ML-r2SCAN predicts that a-Si0.61Sc0.21Mg0.18O1.25N0.31 (remark: a learned potential made the glass) has a formation energy per atom of -2.7 eV atom⁻¹.
ML-r2SCAN gives amorphous Sb58Sr42 oxide (remark: a learned potential made the glass) a formation energy per atom of -2.3 eV atom⁻¹.